| formula | functional | valence offset (film less substrate) [eV] |
|---|---|---|
| film of MgAs4(100) on La2Zr2O7(110) | ML-r²SCAN+rVV10 with HSE06 band edges | 3.0 |